Estimated by a model fitted to DFT

{"formula": "AlP(110)/MgF₂(100) junction", "xc": "ML-r2SCAN+rVV10", "work per unit area to separate the interface into two free surfaces [J/m^2]": 0.9}
{"formula": "AgGaTe₂(101)/ScAuSn(110) junction", "xc": "ML-r2SCAN+rVV10", "work per unit area to separate the interface into two free surfaces [J/m^2]": 1.4}
{"formula": "Er(10-10)/TaAs(103) junction", "xc": "ML-r2SCAN+rVV10", "work per unit area to separate the interface into two free surfaces [J/m^2]": 2.9}
{"formula": "Li(110)/SrGd₂O₄(001) junction", "xc": "ML-r2SCAN+rVV10", "remark": "this method failed a lab check: work of separation", "work per unit area to separate the interface into two free surfaces [J/m^2]": 1.2}
{"formula": "Ni(001) bonded to TiSi₂(010) (C49 structure)", "xc": "ML-r2SCAN+rVV10", "remark": "this method has passed no lab check, and failed one on pairs that react", "reversible work per unit area to separate the interface into two free surfaces [J/m^2]": 4.3}
{"formula": "FeAl₃Si₂(100)/V₃B₄(001) junction", "xc": "ML-r2SCAN+rVV10", "work per unit area to separate the interface into two free surfaces [J/m^2]": 4}
{"formula": "AgMg(110) bonded to RuB₂(210) (ruthenium diboride type)", "xc": "ML-r2SCAN+rVV10", "remark": "this method has passed no lab check, and failed one on pairs that react", "reversible work per unit area to separate the interface into two free surfaces [J/m^2]": 2.6}
{"formula": "tetragonal ZrO₂(100)/YAlO₃(100) junction", "xc": "ML-r2SCAN+rVV10", "work per unit area to separate the interface into two free surfaces [J/m^2]": 2.4}